Na2PbF6 (P-31m)
functional: ML-HSE06 hybrid DFT
predicted E_gap: 5.54 eV

C14H9IBr4O2 (P21)
functional: ML-HSE06 hybrid DFT
predicted E_gap: 3.85 eV